{"compound": "HfO5C2 (010)", "space_group": "Pnna", "method": "ML-DFT (r2SCAN)", "VBM depth below vacuum [eV]": 7.7}
{"compound": "Ag6MoO6", "space_group": "Cm", "method": "ML-DFT (r2SCAN)", "shear modulus of elasticity [GPa]": 10}
{"compound": "P4/mmm MnPt(110) on P42/m La2Pd2O5(110)", "method": "ML-r2SCAN+rVV10 with HSE06 band edges", "remark": "this method failed a lab check", "Ec − EF at the interface [eV]": 0.8}
{"compound": "MgAgSiTe3 (010)", "space_group": "Cm", "method": "ML-r2SCAN+rVV10", "VBM depth below vacuum [eV]": 5.4}
{"compound": "VRb2OF5 (010)", "space_group": "Imm2", "method": "ML-r2SCAN+U", "surface energy γ [J/m^2]": 0.2}
{"compound": "Ni9Co5MgY2", "space_group": "Cccm", "method": "ML-DFT (r2SCAN)", "plasma frequency [eV]": 3.4}
{"compound": "In0.48Zn0.38W0.14O1.52 glass", "method": "ML-r2SCAN with HSE06's shift", "remark": "a learned potential made the glass; this method failed a lab check", "predicted Eg (Tauc) [eV]": 2.9}
{"compound": "strontium hydride iodide", "space_group": "P4/nmm", "method": "ML-hybrid DFT (HSE06)", "heat of formation [eV atom⁻¹]": -1.3}
{"compound": "Ti/SiGe(110) interface", "method": "ML-r2SCAN with HSE06 band edges", "remark": "this method failed a lab check", "Ec − EF at the interface [eV]": 0.6}
{"compound": "Ag3Cu5O4", "space_group": "C2/m", "system": "(20-1) surface", "method": "ML-DFT (r2SCAN)", "VBM depth below vacuum [eV]": 5.3}
{"compound": "Au2NiSe2", "space_group": "Ibam", "method": "ML-hybrid DFT (HSE06)", "predicted band-gap energy [eV]": 0.0}
{"compound": "GaNi2Y2 (010)", "space_group": "C2/c", "method": "ML-DFT (r2SCAN)", "work function φ [eV]": 3.5}
{"compound": "silver aluminium diselenide", "space_group": "I-42d", "system": "point defect Sr_Ag", "method": "ML-hybrid DFT (HSE06)", "remark": "further charges may be stable", "donor level (1+/0) above Ev [eV]": 2.3}
{"compound": "Ca4AlO(BO3)3", "space_group": "P4/mbm", "method": "ML-hybrid DFT (HSE06)", "high-frequency dielectric constant ε∞": 2.8}
{"compound": "Be2BPN4", "space_group": "I-42m", "system": "N on Be's site", "method": "ML-DD-RSH-CAM", "remark": "further charges may be stable", "donor level (1+/0) above Ev [eV]": 2.9}
{"compound": "palladium", "system": "dilute Pt solute", "method": "ML-DFT (r2SCAN)", "heat of solution ΔH_sol from the pure element [eV]": -0.1}
{"compound": "SnAuLa3S7", "space_group": "P63", "method": "ML-DFT (PBEsol)", "B0 [GPa]": 62}
{"compound": "lutetium orthoniobate", "space_group": "C2/c", "system": "point defect S_O", "method": "ML-hybrid DFT (HSE06)", "remark": "further charges may be stable", "donor level (1+/0) above Ev [eV]": 1.6}
{"compound": "Ta5Co6Al", "space_group": "Cmmm", "method": "ML-DFT (r2SCAN)", "B0 [GPa]": 218}
{"compound": "S0.57Te0.28Ga0.15 glass", "method": "ML-r2SCAN+rVV10", "remark": "a learned potential made the glass", "dens. [g/cm^3]": 3.9}
{"compound": "Tl2Sn2O7", "space_group": "Fd-3m", "system": "at 300 K", "method": "ML-DFT (r2SCAN)", "isotopically pure lattice thermal conductivity [W/(m·K)]": 2.9}
{"compound": "amorphous Ta68W26Hf6 oxide", "method": "ML-r2SCAN+rVV10", "remark": "a learned potential made the glass", "formation energy E_f [eV atom⁻¹]": -2.8}
{"compound": "GeSn3O8", "space_group": "Immm", "system": "point defect V_Sn", "method": "ML-hybrid DFT (HSE06)", "remark": "further charges may be stable", "acceptor ionization energy (0/1-) [eV]": 1.9}
{"compound": "In0.25Al0.125Ga0.625As–GaAs heterointerface, coherently strained to (001)-oriented GaP", "method": "ML-HSE06+SOC", "remark": "this method failed a lab check", "conduction-band edge of the second layer above that of the first layer [eV]": 0.2}
{"compound": "lithium metaniobate", "space_group": "R3c", "system": "point defect W_Nb", "method": "ML-r2SCAN with HSE06 band edges", "remark": "further charges may be stable", "donor level (1+/0) above Ev [eV]": 4.3}
{"compound": "Li2SnTeSeS", "space_group": "Imm2", "system": "Cr on Sn's site", "method": "ML-r2SCAN+rVV10 with HSE06 band edges", "remark": "further charges may be stable", "acceptor ionization energy (0/1-) [eV]": 1.2}
{"compound": "ZrZn/Ge(111) interface", "method": "ML-r2SCAN with HSE06 band edges", "remark": "this method failed a lab check", "Ec − EF at the interface [eV]": 0.5}
{"compound": "Sr3Mn2In3Ir", "space_group": "Pmmm", "method": "ML-DFT (r2SCAN)", "shear modulus of elasticity [GPa]": 26}
{"compound": "RaBa7Cs8AsP7 (001)", "space_group": "C2", "method": "ML-DFT (r2SCAN)", "surface energy γ [J/m^2]": 0.2}
{"compound": "monolayer PdS2 on Au(110)", "method": "ML-r2SCAN+rVV10 with HSE06 band edges", "remark": "this method failed a lab check", "Ec − EF at the interface [eV]": 0.5}
{"compound": "fcc Au(100) on tetragonal InGaP2(100) [zincblende (110)]", "method": "ML-r2SCAN+rVV10 with HSE06 band edges", "remark": "this method failed a lab check", "Ec − EF at the interface [eV]": 1.0}
{"compound": "Te0.47Se0.36As0.17 glass", "method": "an ML model of a learned potential", "dens. [g/cm^3]": 5.1}